Surrogate-model predictions

- lanthanum(0001) [P6₃/mmc] covered by Ta₂GaC(0001) [P6₃/mmc]: ML-r2SCAN+rVV10 ideal work of separation (W_sep) 3.22 J/m^2
- tin dioxide (100) [P4₂/mnm] covered by copper gallium sulfide (101) [I-42d]: ML-r2SCAN+rVV10 ideal work of separation (W_sep) 1.11 J/m^2